At the ML-r²SCAN+rVV10 with HSE06 band edges level, P6_3/mmc CrSb(0001) on top of F-43m YNiSb(100) (remark: this method failed a lab check) shows an electron barrier of 0.20 eV.
According to ML-r²SCAN+rVV10 with HSE06 band edges, Pm-3m YMg(100) on top of Pnma LaBO3(101), lattice match 3 (remark: this method failed a lab check) has an electron barrier of 1.27 eV.
According to ML-r²SCAN+rVV10 with HSE06 band edges, Im-3m Cr(100) on top of Fm-3m PbS(100) (remark: this method failed a lab check) has an electron barrier of -0.14 eV.
At the ML-r²SCAN+rVV10 with HSE06 band edges level, Fm-3m Au(100) on top of P4_2/mnm ZnSb2O6(100) (remark: this method failed a lab check) shows an electron barrier of -0.14 eV.
At the ML-r²SCAN+rVV10 with HSE06 band edges level, P6_3/m Nb3Se4(10-10) on top of Fddd BaAu2P4(001) (remark: this method failed a lab check) shows an electron barrier of 0.48 eV.
At the ML-r²SCAN+rVV10 with HSE06 band edges level, Fm-3m YB12(100) on top of Immm CsS(011) (remark: this method failed a lab check) shows an electron barrier of 2.04 eV.
At the ML-r²SCAN+rVV10 with HSE06 band edges level, I4/mcm Mo5Si3(100) on top of I-42d CuPN2(100), lattice match 2 (remark: this method failed a lab check) shows an electron barrier of 2.15 eV.
According to ML-r²SCAN+rVV10 with HSE06 band edges, R-3m Sb(0001) on top of Cmcm BaZnOS(010) (remark: this method failed a lab check) has an electron barrier of 1.24 eV.
At the ML-r²SCAN+rVV10 with HSE06 band edges level, P-6m2 WN(0001) on top of P2_1/c NdS2(011) (remark: this method failed a lab check; 4f levels left out) shows an electron barrier of -0.05 eV.
At the ML-r²SCAN+rVV10 with HSE06 band edges level, Pnnm PtGe2(010) on P2/c MgWO4(11-1) (remark: this method failed a lab check) shows an electron barrier of 0.47 eV.
According to ML-r²SCAN+rVV10 with HSE06 band edges, Immm Nb3B4(001) on P63mc GaN(11-20) (remark: this method failed a lab check) has an electron barrier of 1.04 eV.
According to ML-r²SCAN+rVV10 with HSE06 band edges, Fm-3m HfN(100) on top of R-3c Al2O3(01-12), lattice match 4 (remark: this method failed a lab check) has an electron barrier of 2.95 eV.
According to ML-r²SCAN+rVV10 with HSE06 band edges, Fm-3m TiN(100) on P212121 Rb2S5(001) (remark: this method failed a lab check) has an electron barrier of 1.04 eV.
According to ML-r²SCAN+rVV10 with HSE06 band edges, P-3m1 NiTe2(0001) on top of Imma MgB7(011) (remark: this method failed a lab check) has an electron barrier of 1.13 eV.
At the ML-r²SCAN+rVV10 with HSE06 band edges level, P6_3/mmc Mg(0001) on top of I-42d ZnSnAs2(101) (remark: this method failed a lab check) shows an electron barrier of 0.21 eV.
According to ML-r²SCAN+rVV10 with HSE06 band edges, Pnma Pt2Ge3(100) on top of R-3m Ba3As2O8(0001) (remark: this method failed a lab check) has an electron barrier of 2.38 eV.
According to ML-r²SCAN+rVV10 with HSE06 band edges, P63/mmc Ti2AlN(0001) on P4/nmm CaHI(001) (remark: this method failed a lab check) has an electron barrier of 0.64 eV.
At the ML-r²SCAN+rVV10 with HSE06 band edges level, I4/mcm Fe2B(101) on top of P-3m1 ThSe2(0001) (remark: this method failed a lab check) shows an electron barrier of 0.40 eV.
According to ML-r²SCAN+rVV10 with HSE06 band edges, Pm-3m YPd3(111) on R-3c Al2O3(0001), fit 3 (remark: this method failed a lab check) has an electron barrier of 4.27 eV.
According to ML-r²SCAN+rVV10 with HSE06 band edges, P4/mmm NbRu(101) on Pnma LaYO3(001) (remark: this method failed a lab check) has an electron barrier of 2.27 eV.
At the ML-r²SCAN+rVV10 with HSE06 band edges level, P4_2/mnm IrO2(101) on top of Fm-3m CeO2(110) (remark: this method failed a lab check) shows an electron barrier of 0.97 eV.
According to ML-r²SCAN+rVV10 with HSE06 band edges, P6_3/mmc Ti(0001) on top of R-3m Y2Se3(0001) (remark: this method failed a lab check) has an electron barrier of 0.39 eV.
According to ML-r²SCAN+rVV10 with HSE06 band edges, Fm-3m NdSe(100) on top of Fm-3m MgO(100), lattice match 2 (remark: this method failed a lab check; 4f levels left out) has an electron barrier of 2.53 eV.
At the ML-r²SCAN+rVV10 with HSE06 band edges level, Fm-3m Ag(100) on Pnnm In4Se3(010) (remark: this method failed a lab check) shows an electron barrier of 0.11 eV.
At the ML-r²SCAN+rVV10 with HSE06 band edges level, P6_3/mmc Sr(10-11) on top of F-43m AlSb(110) (remark: this method failed a lab check) shows an electron barrier of 0.84 eV.
According to ML-r²SCAN+rVV10 with HSE06 band edges, P6_3/mmc Ti2AlN(0001) on top of F-43m SiGe(110) (remark: this method failed a lab check) has an electron barrier of 0.61 eV.
At the ML-r²SCAN+rVV10 with HSE06 band edges level, Fm-3m YH2(110) on top of C2/m As2Te3(100) (remark: this method failed a lab check) shows an electron barrier of 0.09 eV.
At the ML-r²SCAN+rVV10 with HSE06 band edges level, Pm-3m MgPd(110) on top of P6_3/mmc MoSe2(0001) (remark: this method failed a lab check) shows an electron barrier of 0.46 eV.
At the ML-r²SCAN+rVV10 with HSE06 band edges level, Im-3m Mo(110) on top of F-43m NbRuSb(110) (remark: this method failed a lab check) shows an electron barrier of 0.30 eV.
According to ML-r²SCAN+rVV10 with HSE06 band edges, P4/mmm BaNb4O6(001) on top of P6_3/mmc AgAlO2(10-10) (remark: this method failed a lab check) has an electron barrier of 0.41 eV.
According to ML-r²SCAN+rVV10 with HSE06 band edges, Pm-3m AuZn(110) on P-3m1 Ge2Sb2Te5(0001) (remark: this method failed a lab check) has an electron barrier of 0.02 eV.
According to ML-r²SCAN+rVV10 with HSE06 band edges, P2_1/m ZrTe3(10-1) on top of R-3 ZnGeO3(0001) (remark: this method failed a lab check) has an electron barrier of 1.83 eV.